# Neural-network predictions (not first-principles results)

compound, symmetry, functional, result
Nd6Cu3Mo2O18, P21/c, ML-r²SCAN+U, shear modulus 59 GPa
Mn3Cr9N2, C2/c, ML-DFT-r2SCAN, shear modulus 107 GPa
Zn(0001)–zircon-structured YVO4(110) interface, -, ML-r²SCAN+rVV10 with HSE06 band edges, electron barrier 0.31 eV
Pb, Fm-3m, ML-PBEsol with spin–orbit coupling, phonon-limited resistivity at 300 K 18.2 μΩ cm